ZnBrCl3 (P-1) by ML-r²SCAN+U+rVV10 → hole mass 4 m0
AcInO3 (R3c) by ML-DFT (r2SCAN) → hole mass 1.6 m0
Na4Pa3ScN8 (C2) by ML-DFT (r2SCAN) → hole mass 1.9 m0
RbNa2LiO2 (Pnnm) by ML-DFT (r2SCAN) → hole mass 6 m0